Surrogate-model predictions for materials that may not exist:

ML-r2SCAN+D4 gives a (-111) slab of GeH2SeO6 (P1, triclinic) a specific surface energy of 0.5 J/m².
ML-r2SCAN+rVV10 predicts that a-Sn0.74Ga0.2In0.06O1.87 (remark: a learned potential made the glass) has an energy of formation of -1.8 eV per atom.
ML-HSE06 gives a-Si0.81Al0.13Sc0.06O1.905 (remark: a learned potential made the glass) an estimated band gap E_g including band-tail states of 6.0 eV.
ML-PBEsol gives Sr2ZnTaO6 (C2/m) a room-temperature resistivity of 59 uOhm cm.
ML-r²SCAN predicts that LiBa4Pd3 (R32) has a formation energy per atom of -0.4 eV per atom.
ML-HSEsol predicts that Ba2PdSe (P-3m1, trigonal) has an optical permittivity ε_opt of 9.
ML-r²SCAN gives CaAl2GeO6 (P21/c) an ε(0) of 10.
ML-r²SCAN gives LiCo3B2SO8 (C2/m, monoclinic) a shear modulus μ of 52 GPa.